Machine-learning estimates, not calculations

orthorhombic InSbS3(001)/orthorhombic MoO3(100) stack | surrogate r2SCAN+rVV10 | W_sep: 0.19 J/m^2